Estimated by a model fitted to DFT

estimated r2SCAN+rVV10 run on Pmmn CuTe(001) on P-3m1 MgBe2N2(0001) (remark: this method failed a lab check: work of separation) finished: ideal work of separation (W_sep) = 0.3 J/m^2
estimated r2SCAN+rVV10 run on hcp Os (10-10)/orthorhombic SrZnO2 (001) interface (remark: this method failed a lab check: work of separation) finished: ideal work of separation (W_sep) = 2 J/m^2
estimated r2SCAN+rVV10 run on AlB2-type ThNi2 (0001)/orthorhombic W2C (101) interface finished: ideal work of separation (W_sep) = 4.7 J/m^2
estimated r2SCAN+rVV10 run on orthorhombic Ru2Si (001)/rhombohedral CaCO3 (10-14) interface (remark: this method failed a lab check: work of separation) finished: ideal work of separation (W_sep) = 0.9 J/m^2
estimated r2SCAN+rVV10 run on P63/mmc LiO(0001) on I-42d AgGaSe2(103) finished: ideal work of separation (W_sep) = 0.6 J/m^2
estimated r2SCAN+rVV10 run on tetragonal MnAl (001)/spinel Co3O4 (100) interface (remark: this method failed a lab check: work of separation) finished: ideal work of separation (W_sep) = 3.5 J/m^2
estimated r2SCAN+rVV10 run on cubic CoAl (110)/orthorhombic BaPd (010) interface finished: ideal work of separation (W_sep) = 1.5 J/m^2
estimated r2SCAN+rVV10 run on tetragonal ZrO2 (001)/orthorhombic Rb2Se3 (010) interface finished: ideal work of separation (W_sep) = 0.5 J/m^2